Surrogate-model predictions

Q: What does surrogate HSE06 give for an empty In lattice site next to Y on the In sublattice in bixbyite In2O3 (remark: shallow levels aren't counted)?
A: The +1/0 ionization level above the VBM is 0.85 eV.

Task: estimate the ML-estimated HSE06 result for a nearest-neighbor pair of a vacancy on the N site and a Sn atom occupying a Si site in beta-Si3N4 (P63/m).
Answer: binding energy of the complex formed via Sn_Si(0) + v_N(+3) → Sn_Si–v_N(+3) 0.86 eV

Task: estimate the ML-HSE06 result for an empty Hf lattice site and a single O interstitial on neighbouring sites in polar orthorhombic HfO2.
Answer: energy released by the reaction v_Hf(0) + O_i(0) → v_Hf–O_i(0) 2.22 eV

Q: What does ML-predicted HSE06 give for a vacancy of Mo next to interstitial Na in molybdenite (MoS2) (P63/mmc) (remark: shallow levels aren't counted)?
A: The distance of the -1/-2 level below the conduction band is 0.58 eV.

Q: What does estimated HSE06 give for interstitial Fe immediately neighbouring N substituting for C in 4H-SiC?
A: The complex binding energy with E_F at the valence band's top is -0.88 eV.

Q: What does ML-predicted HSE06 give for the Ca_Zr-Fe_i complex in monoclinic ZrO2 (P21/c) (remark: shallow levels aren't counted)?
A: The E(+1/0) − E_VBM is 2.17 eV.

Task: estimate the surrogate HSE06 result for F on O's site next to Mn on Si's site in hafnon, HfSiO4.
Answer: charge-neutral pair binding energy 4.31 eV

Q: What does surrogate HSE06 give for an interstitial Be atom adjacent to C substituting for O in rutile SnO2 (remark: shallow levels aren't counted)?
A: The +8/+6 transition level relative to the CBM (downward) is 2.09 eV.